Formula & Symmetry & System & Theory & Surface energy [J m⁻²] \\
\hline
Al2Y5Hf6N15 & Cm & (001) surface & ML-r2SCAN & 1.47 \\